Cd2PdAg [Amm2] | ML-r²SCAN | reflectivity at the bottom of the spectral dip 43 %
CsCe6O12 [P-3m1] | ML-r²SCAN | reflectivity at the bottom of the spectral dip 12 %
Mg2GeZn3 [P4/mmm] | ML-r²SCAN | reflectivity at the bottom of the spectral dip 68 %
LuAuZn [P-62m] | ML-r²SCAN | reflectivity at the bottom of the spectral dip 51 %
LaPt6Ge [P4/mmm] | ML-r²SCAN | reflectivity at the bottom of the spectral dip 52 %
Ca2Mg12Ag5Sn3Rh2 [P4bm] | ML-r²SCAN | reflectivity at the bottom of the spectral dip 58 %
LaPbGa [Imma] | ML-r²SCAN | reflectivity at the bottom of the spectral dip 50 %
Y19TeP15Se3 [Cm] | ML-r²SCAN | reflectivity at the bottom of the spectral dip 23 %
SrHf3Se4 [Pmm2] | ML-r²SCAN | reflectivity at the bottom of the spectral dip 28 %
Rh2PdSn4 [C2/m] | ML-r²SCAN | reflectivity at the bottom of the spectral dip 49 %
Mg2Au3Ga6 [P-62m] | ML-r²SCAN | reflectivity at the bottom of the spectral dip 65 %
SrGa2Zn4 [Cmmm] | ML-r²SCAN | reflectivity at the bottom of the spectral dip 58 %
Rh2MnSb [I4/mmm] | ML-r²SCAN | reflectivity at the bottom of the spectral dip 44 %
Zr3Zn4 [I4/mmm] | ML-r²SCAN | reflectivity at the bottom of the spectral dip 49 %
LaSc2Sn [P4/mmm] | ML-r²SCAN | reflectivity at the bottom of the spectral dip 44 %
Y3VGe [Cmcm] | ML-r²SCAN | reflectivity at the bottom of the spectral dip 42 %